ML estimates for possibly hypothetical materials

| Compound | Symmetry | System | Functional | Result |
|---|---|---|---|---|
| rhombohedral Al8 C7 Ti1 | R-3m | neutral Va(Al) defect, Al-rich limit | ML-r2SCAN | formation energy 3.81 eV |
| Bi2FeGeO6 | P1 | - | ML-r2SCAN+U | effective mass of electrons 0.63 mₑ |
| orthorhombic La1 Mn10 Si2 | Immm | - | ML-r2SCAN | estimated energy gap 0.00 eV |
| K2AlF5 | P4/mmm | (100) surface | ML-r2SCAN+rVV10 | E_vac − E_VBM 6.35 eV |